ML estimates for possibly hypothetical materials

With ML-r2SCAN+rVV10 with HSE06 band edges, we obtain for Fm-3m CaO(100) on I-42d MgSiAs2(001) an Ev(CaO) - Ev(MgSiAs2) of -1.31 eV.

Calculations on P63mc BeO (10-10) on top of Pnnm CaBr2 (110) with ML-r2SCAN+rVV10 with HSE06 band edges yield an Ev(BeO) - Ev(CaBr2) of -0.94 eV.

Calculations on Pnma SrCO3 (101) on top of Fm-3m SrO (100) with ML-r2SCAN+rVV10 with HSE06 band edges yield an Ev(SrCO3) - Ev(SrO) of -1.60 eV.

With ML-r2SCAN+rVV10 with HSE06 band edges, we obtain for Cmc21 Ge2ON2(100) on P3221 SiO2(10-10) an Ev(Ge2ON2) - Ev(SiO2) of 1.21 eV.

Calculations on P4/nmm Ba2OTe (001) on top of P42/m La2Pd2O5 (111) with ML-r2SCAN+rVV10 with HSE06 band edges yield an Ev(Ba2OTe) - Ev(La2Pd2O5) of 0.70 eV.

Calculations on Fm-3m CrN (100) on top of F-43m GaAs (100) with ML-r2SCAN+rVV10 with HSE06 band edges yield an Ev(CrN) - Ev(GaAs) of -0.73 eV.

With ML-r2SCAN+rVV10 with HSE06 band edges, we obtain for P63mc BeO (10-10) on top of F-43m InP (111)B an Ev(BeO) - Ev(InP) of -3.58 eV.

Calculations on P-4m2 AlInAs2 (100) [zincblende (110)] on top of F-43m AlSb (100), fit 2 with ML-r2SCAN+rVV10 with HSE06 band edges yield an Ev(AlInAs2) - Ev(AlSb) of -0.27 eV.

Calculations on P-3m1 CaI2 (0001) on top of P-3m1 ZrS2 (0001) with ML-r2SCAN+rVV10 with HSE06 band edges yield an Ev(CaI2) - Ev(ZrS2) of 0.05 eV.

Calculations on Fm-3m RbF (100) on top of Fdd2 PdF4 (100) with ML-r2SCAN+rVV10 with HSE06 band edges yield an Ev(RbF) - Ev(PdF4) of 1.07 eV.

With ML-r2SCAN+rVV10 with HSE06 band edges, we obtain for R-3m RbNdS2 (10-14) on top of Pnma Sb2S3 (100) (remark: 4f levels left out) an Ev(RbNdS2) - Ev(Sb2S3) of -0.05 eV.

Calculations on Fm-3m RbCl (110) on top of Pnnm OsP2 (010), fit 3 with ML-r2SCAN+rVV10 with HSE06 band edges yield an Ev(RbCl) - Ev(OsP2) of -2.44 eV.